Estimated by a model fitted to DFT

[ML-predicted r2SCAN+rVV10] hafnium (0001) on a platinum silicide (111) substrate (remark: this method has passed no lab check, and failed one on pairs that react): ideal work of separation = 4.1 J/m^2
[ML-predicted r2SCAN+rVV10] cubic lutetium monosulfide (100)/orthorhombic antimony selenide (100) junction (remark: this method failed a lab check: work of separation): ideal work of separation = 0.9 J/m^2
[ML-predicted r2SCAN+rVV10] cubic Mo₃Ge (100)/rhombohedral aluminum fluoride (011̄2) junction (remark: this method failed a lab check: work of separation): ideal work of separation = 0.9 J/m^2
[ML-predicted r2SCAN+rVV10] D03 triiron silicide (110)/cubic LaRh₂ (100) junction: ideal work of separation = 3.3 J/m^2